Machine-learning estimates for known or invented materials (not calculations):

KTaO3/PbSnO3 heterojunction, pseudomorphic on SrTiO3(001) by an ML model of a dielectric-dependent hybrid + spin-orbit coupling (remark: this method failed a lab check) -> hole barrier from KTaO3 into PbSnO3 -0.75 eV
rhombohedral Th4Si6PTe in R3m, No. 160 by ML-r²SCAN+rVV10 -> elastic shear modulus 51 GPa
triclinic KC6O3NH2Br2(010) surface in P-1, No. 2, from the bulk band edges by ML-r²SCAN+rVV10 -> ionization potential (IP) 5.30 eV
tetragonal NbBi3(110) surface in I4/mmm, No. 139 by ML-r2SCAN meta-GGA -> surface energy per unit area 0.34 J m-2
AlSb0.375As0.625/In0.125Al0.3125Ga0.5625As heterojunction, pseudomorphic on GaSb(001) by ML-HSE06 + spin-orbit coupling (remark: this method failed a lab check) -> hole barrier from AlAs0.625Sb0.375 into In0.125Al0.3125Ga0.5625As -0.13 eV
tetragonal NaTm2Ag2PS7 in P-4, No. 81, Ag–Na exchange defect, charge: 0 by ML-r2SCAN meta-GGA -> energy required to interchange two atoms on nearby lattice sites 0.18 eV
tetragonal Sc2RuGe2 in P4/mbm, No. 127 by ML-r2SCAN meta-GGA -> predicted bandgap energy 0.00 eV
InAs/Al0.125Ga0.875As on InAs(110) by ML-HSE06 + spin-orbit coupling (remark: this method failed a lab check) -> hole barrier from InAs into Al0.125Ga0.875As -0.21 eV
orthorhombic La2PdTe in Cmcm, No. 63 by ML-r²SCAN+rVV10 -> bulk modulus K 62 GPa
K2Pt(110)/orthorhombic BaTiO3(010) by ML-r²SCAN+rVV10 (remark: this method failed a lab check) -> W_sep 0.93 J m-2
orthorhombic Au2O(SeO3)2 in Pba2, No. 32, nitrogen at the oxygen position (N(O)) by ML-DD-RSH-CAM (remark: further charges may be stable) -> (0/1-) thermodynamic transition level above the valence band edge 2.69 eV
Ca2Al2O5(010) with a WSi2(001) overlayer by ML-r²SCAN+rVV10 with HSE06 band edges (remark: this method failed a lab check) -> barrier height Φ_Bn 1.55 eV